Machine-learning estimates, not calculations

Calculations on PdHg(101) (P4/mmm) on top of GaF3(10-14) (R-3c) with ML-r2SCAN+rVV10 (remark: this method failed a lab check: work of separation) yield a work of separation W_sep of 0.59 J m⁻².

Calculations on I41/a SrAu2O4(112) on Pa-3 MgSe2(110) with ML-r2SCAN+rVV10 yield a work of separation W_sep of 1.93 J m⁻².